Estimated by a model fitted to DFT

estimated r2SCAN+rVV10 gives Fm-3m TiC(100) on P4/mmm TaRu(110) a work of separation of 3.79 J/m2.

estimated r2SCAN+rVV10 gives GeSb2Te4(0001) covered by Hf3Si2(110) (remark: this method failed a lab check: work of separation) a work of separation of 2.47 J/m2.

estimated r2SCAN+rVV10 predicts that TaSb2(20-1) covered by Y2C(10-14) has a work of separation of 2.19 J/m2.

estimated r2SCAN+rVV10 gives Ba3V2O8(0001) covered by Mg2GeO4(111) a work of separation of 2 J/m2.

estimated r2SCAN+rVV10 predicts that LiZnN(110) covered by Ca(110) (remark: this method failed a lab check: work of separation) has a work of separation of 1.47 J/m2.

estimated r2SCAN+rVV10 gives MgF2(110) covered by BaAu2P4(001) a work of separation of 0.5 J/m2.

estimated r2SCAN+rVV10 predicts that Ba2PCl(10-14) covered by Sr2Nb5O9(001) (remark: this method failed a lab check: work of separation) has a work of separation of 0.91 J/m2.

estimated r2SCAN+rVV10 predicts that Fm-3m Ag(110) on R-3m Ba3Nb2O8(01-12) (remark: this method failed a lab check: work of separation) has a work of separation of 0.59 J/m2.

estimated r2SCAN+rVV10 predicts that TiN(001) on a Nb2C(0001) substrate (remark: this method has passed no lab check, and failed one on pairs that react) has a work of separation of 3.04 J/m2.

estimated r2SCAN+rVV10 predicts that P213 PtAl(110) on P-3m1 La2O3(01-11) (remark: this method failed a lab check: work of separation) has a work of separation of 1.62 J/m2.

estimated r2SCAN+rVV10 predicts that Co3O4(100) covered by Fe3O4(100) (remark: this method failed a lab check: work of separation) has a work of separation of 3.29 J/m2.

estimated r2SCAN+rVV10 predicts that KCuO2(010) covered by LaSe(100) (remark: this method failed a lab check: work of separation) has a work of separation of 2.47 J/m2.

estimated r2SCAN+rVV10 gives Im-3m V(110) on C2/m NbSb2(20-1) a work of separation of 3.18 J/m2.

estimated r2SCAN+rVV10 predicts that P63/m Nb3Se4(10-10) on P-3m1 PtTe2(0001) has a work of separation of 0.89 J/m2.

estimated r2SCAN+rVV10 gives W2C(101) covered by TiRe(100) a work of separation of 6.76 J/m2.

estimated r2SCAN+rVV10 gives BP(110) covered by InGaP2(100) [zincblende (110)] a work of separation of 1.77 J/m2.